# Properties predicted by machine learning for possibly hypothetical materials

When SrMg9Zn3 in No. 12 is calculated with ML-DFT (r2SCAN), the free-carrier plasma frequency is 4.90 eV. When a TiGa3/CdSe (0001) stack is calculated with ML-DFT (r2SCAN), the interface energy per unit area is 0.68 J m-2. We ran ML-r²SCAN+rVV10 on amorphous As25Sb28Te47 (remark: a learned potential made the glass) and found that its modulus of elasticity is 22.0 GPa. We ran ML-hybrid DFT (HSE06) on LaNiF5 in P63mc and found that its optical dielectric constant is 2.24.